Surrogate-model predictions

{"formula": "bcc tungsten (110) grown on cubic sodium sulfide (110)", "xc": "surrogate r2SCAN+rVV10", "remark": "this method failed a lab check: work of separation", "work of separation [J/m²]": 1.22}
{"formula": "Heusler Co2MnSn (100) grown on cubic ScPt (110)", "xc": "surrogate r2SCAN+rVV10", "work of separation [J/m²]": 3.56}
{"formula": "tetragonal titanium aluminide (110) grown on orthorhombic AgCu2PS4 (010)", "xc": "surrogate r2SCAN+rVV10", "remark": "this method failed a lab check: work of separation", "work of separation [J/m²]": 2.15}
{"formula": "tetragonal titanium aluminide (110) grown on tetragonal titanium diantimonide (110)", "xc": "surrogate r2SCAN+rVV10", "work of separation [J/m²]": 2.14}
{"formula": "Pm-3m TmIn3(100) on P4/mmm MnIr(112)", "xc": "surrogate r2SCAN+rVV10", "work of separation [J/m²]": 3.16}
{"formula": "cubic niobium-tin (110) grown on orthorhombic Bi2GeO5 (100)", "xc": "surrogate r2SCAN+rVV10", "remark": "this method failed a lab check: work of separation", "work of separation [J/m²]": 3.66}
{"formula": "P4/mbm Mo3B2(110) on P42/mnm RuO2(100)", "xc": "surrogate r2SCAN+rVV10", "work of separation [J/m²]": 4.39}
{"formula": "cubic scandium monosulfide (100) grown on trigonal Hf2N2S (01-11)", "xc": "surrogate r2SCAN+rVV10", "remark": "this method failed a lab check: work of separation", "work of separation [J/m²]": 1.17}